* BiTeI in P6₃mc, hexagonal, at 300 kelvin: ML-r2SCAN+rVV10 lattice heat conductivity 1.68 W/m-K
* yttrium magnesium sulfide (Y₂MgS₄) in Fd-3m, cubic, at 300 kelvin: ML-r2SCAN lattice heat conductivity 8.6 W/m-K
* C₄H₇N₃O₂ in P2₁/c, monoclinic, at 300 kelvin: ML-r2SCAN lattice heat conductivity 2.20 W/m-K
* barium strontium beryllium oxide (Ba₂Sr₂BeO₅) in Pmc2₁, orthorhombic, at 300 kelvin: ML-r2SCAN lattice heat conductivity 2.06 W/m-K
* RbKPoSe₄ in Cm, monoclinic, at 300 kelvin: ML-r2SCAN+rVV10 lattice heat conductivity 0.60 W/m-K
* ScB2Mo2O8 in Pmmm, at 300 K: ML-r2SCAN+U lattice heat conductivity 13.6 W/m-K
* AgPtIrO4 in Imma, at 300 K: ML-r2SCAN lattice heat conductivity 5.8 W/m-K
* LiSr₄Pb₄O₈F in P4nc, tetragonal, at 300 kelvin: ML-r2SCAN lattice heat conductivity 2.20 W/m-K
* barium cadmium selenide (BaCdSe₂) in P-3, trigonal, at 300 kelvin: ML-r2SCAN+rVV10 lattice heat conductivity 0.85 W/m-K
* BaVInGaCu2Se8 in C2/c, at 300 K: ML-r2SCAN lattice heat conductivity 0.68 W/m-K
* ordered Cu₂Si₀.₅Ge₀.₅O₄ in Pmmn, orthorhombic, at 300 kelvin: ML-r2SCAN+U lattice heat conductivity 7.1 W/m-K
* strontium tantalum oxide (Sr₄Ta₂O₉) in P2₁/c, monoclinic, at 300 kelvin: ML-r2SCAN lattice heat conductivity 1.70 W/m-K